Estimates from a network trained on simulations for possibly hypothetical materials.

With ML-r2SCAN+rVV10, we obtain for a neutral Br vacancy in CsRb3AuBr3 [Cmmm] (Br-rich) a formation energy of 4.2 eV.

With ML-r2SCAN, quasi-harmonic to first order, we obtain for Lu2In4C6O21 [Pmc21] a mean linear thermal expansion at 300 K by r2SCAN of 6 10⁻⁶/K.